Compound & Space group & Theory & Remark & Result \\
\hline
P-3m1 PtTe2(0001) on Fd-3m La2Zr2O7(110) & - & ML-r²SCAN+rVV10 with HSE06 band edges & this method failed a lab check & n-SBH 3.32 eV \\
LiPbAs$_3$O$_9$ & P$\bar{1}$, triclinic & ML-r2SCAN & - & electron effective mass m* 0.95 mₑ \\
bilayer AcOBr & - & ML-r²SCAN+rVV10 & this method failed a lab check & work of adhesion 0.345 J/m^2 \\
indium vanadium oxide (InV$_3$O$_9$) & P2$_1$/m, monoclinic & ML-r²SCAN+U & - & E$_f$ -2.21 eV atom⁻¹ \\